Calculated results with some random noise added

Formula, Symmetry, Case, Theory, Result
α-Al2O3, R-3c, La_Al-O_i pair, approximate HSE06, binding energy of the 0 complex 0.84 eV
monoclinic ZrO2, P21/c, Ga in place of one Zr atom next to substitutional Sc on the Zr sublattice, approximate HSE06, association energy for Ga_Zr(-1) + Sc_Zr(-1) → Ga_Zr–Sc_Zr(-2) 0.18 eV